{"formula": "TaVPt14", "sg": "P4/mmm", "case": "(112) surface", "xc": "ML-RPBE", "hydrogen adsorption energy calculated with the RPBE functional [eV]": -0.39}
{"formula": "Y3MgAu4 (10-11) surface", "sg": "R-3m, #166", "xc": "ML-RPBE", "hydrogen adsorption energy calculated with the RPBE functional [eV]": -0.32}
{"formula": "DyMgIn (20-21) surface", "sg": "P-62m, #189", "xc": "ML-RPBE", "hydrogen adsorption energy calculated with the RPBE functional [eV]": -0.81}
{"formula": "GdNiZn", "sg": "Imma", "case": "(001) surface", "xc": "ML-RPBE", "hydrogen adsorption energy calculated with the RPBE functional [eV]": -0.52}
{"formula": "Zr12Pt3AuN4 (01-12) surface", "sg": "R32, #155", "xc": "an ML model of the study of adsorption in HSE06+D4 (starting from r2SCAN's structures)", "adsorption energy E_ads of OH calculated using HSE06 with the D4 dispersion correction [eV]": -2.57}
{"formula": "Tl3TaS4", "sg": "I-43m", "case": "(110) surface", "xc": "an ML model of the study of adsorption in HSE06+D4 (starting from r2SCAN's structures)", "adsorption energy E_ads of CO calculated using HSE06 with the D4 dispersion correction [eV]": -0.24}
{"formula": "CaPt2SiAs (001) surface", "sg": "P4/nmm, #129", "xc": "an ML model of the study of adsorption in HSE06 (starting from r2SCAN's structures)", "energy of adsorption of CH3 from the Heyd–Scuseria–Ernzerhof (HSE06) functional [eV]": 0.53}
{"formula": "NiRhSn2 (10-13) surface", "sg": "P-3m1, #164", "xc": "ML-r²SCAN", "DFT-r2SCAN adsorption energy of atomic chlorine [eV]": -1.19}
{"formula": "In2O3", "sg": "R-3c", "case": "(01-15) surface", "xc": "an ML model of the study of adsorption in HSE06+D4 (starting from r2SCAN's structures)", "fluorine adsorption energy E_ads at the HSE06-D4 level [eV]": 0.76}
{"formula": "Mn2Zn(PZn4)", "sg": "I-4m2", "case": "(104) surface", "xc": "ML-BEEF-vdW, on RPBE's structures", "BEEF-vdW oxygen adsorption energy E_ads [eV]": -0.39}
{"formula": "Ti4CoPd11 (100) surface", "sg": "Amm2, #38", "xc": "an ML model of the study of adsorption in HSE06 (starting from r2SCAN's structures)", "hybrid-DFT (HSE06) adsorption energy for *H [eV]": -0.69}
{"formula": "Zn2Cu6Mo2PdPt3 (001) surface", "sg": "Cmcm, #63", "xc": "ML-RPBE", "RPBE-calculated adsorption energy E_ads for OH [eV]": 0.12}
{"formula": "Tc3Ag2Br8F9", "sg": "Pmmm", "case": "(112) surface", "xc": "an ML model of the study of adsorption in HSE06+D4 (starting from r2SCAN+rVV10's structures)", "adsorption energy E_ads of CO calculated using HSE06 with the D4 dispersion correction [eV]": -0.50}
{"formula": "LiAg3ZnSi2S7 (010) surface", "sg": "Cc, #9", "xc": "an ML model of the study of adsorption in HSE06+D4 (starting from r2SCAN's structures)", "hydrogen adsorption energy E_ads at the HSE06-D4 level [eV]": 0.11}
{"formula": "barium metagermanate (010) surface", "sg": "Amm2, #38", "xc": "an ML model of the study of adsorption in HSE06+D4 (starting from r2SCAN's structures)", "oxygen adsorption energy E_ads at the HSE06-D4 level [eV]": 3.02}
{"formula": "Ni2Ge3PW2 (113) surface", "sg": "P-4, #81", "xc": "ML-RPBE", "oxygen adsorption energy calculated with the RPBE functional [eV]": -0.43}
{"formula": "Tl2Mn2S7", "sg": "Fd-3m", "case": "(111) surface", "xc": "ML-r²SCAN", "DFT-r2SCAN adsorption energy of atomic oxygen [eV]": 1.45}
{"formula": "MgScReN4", "sg": "Pnma", "case": "(210) surface", "xc": "an ML model of the study of adsorption in HSE06 (starting from r2SCAN+rVV10's structures)", "hybrid-DFT (HSE06) adsorption energy for *S [eV]": -0.33}
{"formula": "MgCuZn (111) surface", "sg": "P-4m2, #115", "xc": "ML-r²SCAN", "DFT-r2SCAN adsorption energy of atomic nitrogen [eV]": 0.03}
{"formula": "CuCr5S8 (10-11) surface", "sg": "R3m, #160", "xc": "ML-r²SCAN", "DFT-r2SCAN adsorption energy of atomic carbon [eV]": 3.60}
{"formula": "SiIr2O6 (110) surface", "sg": "P42/mnm, #136", "xc": "ML-r²SCAN", "DFT-r2SCAN adsorption energy of atomic hydrogen [eV]": -1.73}
{"formula": "Sr3NbGe18PdRu", "sg": "Cmcm", "case": "(021) surface", "xc": "an ML model of the study of adsorption in HSE06+D4 (starting from r2SCAN's structures)", "hydrogen adsorption energy E_ads at the HSE06-D4 level [eV]": -0.47}
{"formula": "tantalum disilicide (110) surface", "sg": "I4/mmm, #139", "xc": "an ML model of the study of adsorption in HSE06 (starting from r2SCAN+rVV10's structures)", "energy of adsorption of CO from the Heyd–Scuseria–Ernzerhof (HSE06) functional [eV]": -2.00}
{"formula": "Gd3Co11As4 (10-13) surface", "sg": "P6/mmm, #191", "xc": "an ML model of the study of adsorption in HSE06+D4 (starting from r2SCAN's structures)", "hydrogen adsorption energy E_ads at the HSE06-D4 level [eV]": -1.09}